Output of a DFT surrogate for possibly hypothetical materials (not simulated directly)

| formula | space group | case | theory | remark | result |
|---|---|---|---|---|---|
| Be<sub>6</sub>C<sub>2</sub>O<sub>3</sub> | R-3c, #167 | - | ML-r2SCAN meta-GGA | - | binding energy of the electron polaron 129 meV |
| film of tetragonal SnO(001) on orthorhombic YCuS<sub>2</sub>(101) | - | - | ML-r²SCAN+rVV10 with HSE06 band edges | - | conduction band offset (SnO relative to YCuS<sub>2</sub>) -1.24 eV |
| NbBa<sub>3</sub>F<sub>10</sub> | Cmcm, #63 | - | ML-r2SCAN meta-GGA | - | Fröhlich polaron constant α of conduction electrons 13.2 |
| HfZr<sub>4</sub>TeP<sub>2</sub> | P-6m2, #187 | - | ML-r2SCAN meta-GGA | - | ρλ figure of merit along the worst transport axis 52 ×10⁻¹⁶ Ω m² |
| glassy SnO<sub>2</sub>-Ga<sub>2</sub>O<sub>3</sub>-WO<sub>3</sub> (molar ratio 77.6:9.3:13.1) | - | - | ML-r²SCAN with HSE06's shift | a learned potential made the glass; this method failed a lab check | real part of the refractive index at 633 nm 2.043 |
| C15H13ClN4O | P-1 | - | ML-HSE06 hybrid DFT | - | reflectance in the transparent region below the gap 0.070 |
| YO2 | I4/mmm | neutral O vacancy, O-rich | ML-r2SCAN meta-GGA | - | Δμ<sub>tot</sub> -0.01 μ_B |
| Hf<sub>2</sub>MnCaO<sub>6</sub> | P4<sub>2</sub>mc, #105 | - | ML-r²SCAN+U and HSE06 | - | largest longitudinal piezoelectric voltage constant 22 mV m/N |